Estimates from a network trained on simulations for known or invented materials (not calculations):

Within an ML model of a learned potential, a-Mg₂₁.₆Si₁₄.₁Y₅.₈O₅₈.₅ is found to have a density of 3.2 g/cm³. a-Ta₁₄.₆Si₈.₅Sr₆.₈Y₄.₁O₆₆.₂ was studied in an ML model of a learned potential, where its density equals 5.5 g/cm³. Within an ML model of a learned potential, amorphous Al37Si33Mg17Hf13 oxide is found to have a density of 3.3 g/cm³. Within an ML model of a learned potential, a-Si₂₁.₁Sr₁₃.₂Ti₃.₄O₆₂.₃ is found to have a density of 3.2 g/cm³. amorphous Si90Sc10 oxide was studied in an ML model of a learned potential, where its density equals 2.3 g/cm³. amorphous Si52Al48 oxynitride with 28% N was studied in an ML model of a learned potential, where its density equals 2.7 g/cm³. Within an ML model of a learned potential, a-Si₃₂.₂Ti₅.₂O₃₇.₅N₂₅ is found to have a density of 2.8 g/cm³. Within an ML model of a learned potential, a-Si₁₄.₇Ta₁₂.₂Al₉O₄₅.₅N₁₈.₆ is found to have a density of 4.7 g/cm³. amorphous Si23Ga15Te62 was studied in an ML model of a learned potential, where its density equals 4.5 g/cm³. amorphous Se81Mg19 oxynitride with 21% N was studied in an ML model of a learned potential, where its density equals 3.7 g/cm³. a-Mg₂₄.₇Si₁₇.₉O₅₁.₁N₆.₃ was studied in an ML model of a learned potential, where its density equals 2.8 g/cm³. Within an ML model of a learned potential, a-Si₂₇.₆Al₇.₈O₆₀.₁N₄.₅ is found to have a density of 2.4 g/cm³. a-GaTe₄ was studied in an ML model of a learned potential, where its density equals 5.5 g/cm³. amorphous germanium-arsenic-sulfur (8 at.% Ge, 50 at.% As and 42 at.% S) was studied in an ML model of a learned potential, where its density equals 3.4 g/cm³. Within an ML model of a learned potential, a-Al₂₅.₄Si₁₄.₉O₄₂.₉N₁₆.₇ is found to have a density of 2.8 g/cm³. a-Ti₁₁.₇Ta₁₀.₄Si₉.₅O₆₈.₄ was studied in an ML model of a learned potential, where its density equals 4.5 g/cm³.